These calculated values have been blurred a little, so none is exact

approximate HSE06 hybrid DFT run on zinc-blende InP [F-43m], Mg on In's site next to Se on P's site finished: binding energy (positive if they attract) (Mg_In(-1) + Se_P(+1) → Mg_In–Se_P(0)) = 0.4 eV
approximate HSE06 hybrid DFT run on cubic carbon [Fd3̄m, No. 227], (O_C + O_C) complex finished: binding energy (positive if they attract) (between neutral defects) = 4.7 eV
approximate HSE06 hybrid DFT run on monoclinic gallium(III) oxide, (F_O + N_O) complex finished: binding energy (positive if they attract) (Fermi level at the conduction band's bottom) = 0.67 eV
approximate HSE06 hybrid DFT run on gallium(III) arsenide, (S_As + Hᵢ) complex finished: binding energy (positive if they attract) (Fermi level at the valence band's top) = -0.17 eV
approximate HSE06 hybrid DFT run on tungstenite (tungsten disulphide) [P6₃/mmc, No. 194], (Vac_S + Vac_W) complex finished: binding energy (positive if they attract) (v_S(0) + v_W(-2) → v_S–v_W(-2)) = 1.65 eV
approximate HSE06 hybrid DFT run on anatase TiO2 [I41/amd], N on O's site next to a vacancy of O (remark: N_O–v_O(+1) is lower with its parts further apart; a level of N_O–v_O may be missing) finished: binding energy (positive if they attract) (between neutral defects) = 2.23 eV
approximate HSE06 hybrid DFT run on gallium(III) nitride, (As_N + Zn_Ga) complex (remark: As_N–Zn_Ga can rearrange into a lower defect) finished: binding energy (positive if they attract) (As_N(+1) + Zn_Ga(0) → As_N–Zn_Ga(+1)) = 0.82 eV
approximate HSE06 hybrid DFT run on rhombohedral LaAlO3 [R-3c], F on O's site next to interstitial H finished: binding energy (positive if they attract) (between neutral defects) = 2.73 eV
approximate HSE06 hybrid DFT run on monoclinic HfO2 [P21/c], Sr on Hf's site next to interstitial H (remark: the host may rearrange around Sr_Hf–H_i(+1); the host may rearrange around Sr_Hf(0)) finished: binding energy (positive if they attract) (Sr_Hf(0) + H_i(+1) → Sr_Hf–H_i(+1)) = 0.23 eV
approximate HSE06 hybrid DFT run on cadmium telluride, (Na_Cd + Na_Cd) complex (remark: a lower state of Na_Cd–Na_Cd(0) may be missing) finished: binding energy (positive if they attract) (Na_Cd(-1) + Na_Cd(-1) + 2 h⁺ → Na_Cd–Na_Cd(0)) = 1.27 eV
approximate HSE06 hybrid DFT run on corundum (aluminum oxide), (Si_Al + Y_Al) complex finished: binding energy (positive if they attract) (between neutral defects) = 0.53 eV
approximate HSE06 hybrid DFT run on α-quartz GeO2 [P3121], F on O's site next to a vacancy of Ge (remark: F_O–v_Ge(-3) may not be converged; F_O–v_Ge can rearrange into a lower defect; v_Ge can rearrange into a lower defect) finished: binding energy (positive if they attract) (F_O(-1) + v_Ge(-2) → F_O–v_Ge(-3)) = 3.96 eV
approximate HSE06 hybrid DFT run on m-zirconium dioxide, (Ga_Zr + Sc_Zr) complex (remark: the host may rearrange around Ga_Zr–Sc_Zr(0)) finished: binding energy (positive if they attract) (Ga_Zr(0) + Sc_Zr(0) → Ga_Zr–Sc_Zr(0)) = 1.91 eV
approximate HSE06 hybrid DFT run on alpha-stannous oxide, (In_Sn + Vac_Sn) complex finished: binding energy (positive if they attract) (Fermi level at mid-gap) = -0.13 eV
approximate HSE06 hybrid DFT run on bixbyite indium(III) oxide [Ia3̄, No. 206], (Fᵢ + Hᵢ) complex (remark: F_i can rearrange into a lower defect) finished: binding energy (positive if they attract) (F_i(-1) + H_i(+1) → F_i–H_i(0)) = 0.9 eV
approximate HSE06 hybrid DFT run on 4H-SiC [P63mc], Si on C's site next to Si on C's site finished: binding energy (positive if they attract) (between neutral defects) = 0.31 eV